Estimates from a network trained on simulations (not calculations).

Formula, Space group, System, Functional, Remark, Result
junction between BaTiO3 and BiYO3 (substrate: PrScO3(001)), -, -, an ML model of a dielectric-dependent hybrid+SOC, this method failed a lab check, electron barrier from the first layer into the second 1.34 eV
Tl7P5, Cm, -, "ML-r²SCAN+rVV10, quasi-harmonic to first order", -, mean linear thermal expansion at 300 K by r2SCAN 16.2 10⁻⁶/K
W(110) deposited on LiYF4(101), -, -, ML-r²SCAN+rVV10 with HSE06 band edges, -, electron barrier 3.90 eV
Th2CeO6, P-3m1, -, ML-r²SCAN, -, hole mass 1.79 m_e
Rh13C16P3, P1, -, ML-r²SCAN, -, formation energy 0.02 eV/atom
monolayer WSi2N4 on HfN(100), -, -, ML-r²SCAN+rVV10, -, unrelaxed work of separation 0.70 J/m²
TiV4Ir5, P4/mmm, (100) face, an ML model of the study of adsorption in HSE06 (starting from r²SCAN's structures), -, adsorption energy of CO by HSE06 -2.45 eV
a-Si0.6Sm0.4O1.8 on top of 4H-SiC, -, -, ML-r²SCAN with hybrid band edges, a learned potential made the glass; this method failed a lab check; 4f levels left out, electron barrier 1.86 eV
Ho2Cu3Ge5, Ibam, -, ML-HSE, 4f levels left out, estimated band gap 0.00 eV
Ca3Y3ZnSi2, P2/m, (111) face, ML-r²SCAN, -, work function 3.00 eV
IrGeSn2, R3m, -, ML-r²SCAN, -, formation energy -0.10 eV/atom
P63/mmc K3P(10-10)/Cmcm Ca3VN3(100) junction, -, -, ML-r²SCAN+rVV10 with HSE06 band edges, -, valence offset (film less substrate) -0.01 eV
SrTi6Sn6O25, P-1, -, "ML-r²SCAN, quasi-harmonic to first order", -, mean linear thermal expansion at 300 K by r2SCAN 6.0 10⁻⁶/K
La2ZrHfO7, Cmcm, -, ML-r²SCAN+rVV10, -, electron effective mass 1.27 m_e
junction between ZnxCd1−xSe (x = 0.375) and AlAs1−xSbx (x = 0.0625) (substrate: AlAs(001)), -, -, ML-HSE06+SOC, this method failed a lab check, electron barrier from the first layer into the second 0.70 eV
Sn, R-3m, dilute Bi solute, ML-r²SCAN+rVV10, -, heat of solution from its element 0.33 eV
a-Zr0.9In0.1O1.95 on top of GaN, -, -, ML-r²SCAN with hybrid band edges, a learned potential made the glass; this method failed a lab check, electron barrier 0.99 eV
K2Ti(BO3)2, R-3m, (10-11) face, an ML model of the study of adsorption in HSE06+D4 (starting from r²SCAN's structures), -, adsorption energy of CO by HSE06+D4 -0.50 eV
Cu3Au(111) deposited on TiN(001), -, -, ML-r²SCAN+rVV10, this method failed a lab check, work of separation 1.81 J/m²
Pb(OH)Br, Pnma, -, ML-r²SCAN, -, estimated band gap 3.57 eV
F-43m LiZnN(110) on F-43m ZnTe(110), -, -, ML-r²SCAN+rVV10 with HSE06 band edges, -, valence offset (film less substrate) -0.28 eV
Ba3Bi4O12, Im-3, (301) surface, ML-r²SCAN, -, surface energy 0.79 J/m2
junction between BaSnxTi1−xO3 (x = 0.25) and LaxBi1−xScO3 (x = 0.5) (substrate: LaLuO3(001)), -, -, an ML model of a dielectric-dependent hybrid+SOC, this method failed a lab check, electron barrier from the first layer into the second 1.20 eV
NiFe2PdO6, R3, -, ML-r²SCAN+U and HSE06, -, electronic permittivity 7.39
V2MnGe2, C2/m, -, ML-r²SCAN, -, shear modulus 70 GPa
glassy Si0.16B0.79H0.05 (density 1.987 g/cm³), -, -, ML-r²SCAN+rVV10, a learned potential made the glass, Young's modulus 169 GPa
Ge2Nb2N5, P-3m1, -, ML-r²SCAN, -, plasma frequency 3.36 eV
La6OsO12, R-3, -, ML-r²SCAN, -, electronic permittivity 5.05
Cd3(AsO4)2, P21/c, Ga on Cd's site, ML-HSE, further charges may be stable, transition level above valence band (+1/0) 3.56 eV
Tl2HgReCl8, P-1, -, ML-HSE, -, estimated band gap 2.71 eV
ordered NiGe0.125Si0.875, P-1, (011) face, ML-GGA-PBEsol, -, work function 4.77 eV
Hf2Se5, P21/m, (100) surface, ML-r²SCAN, -, ionization potential 5.48 eV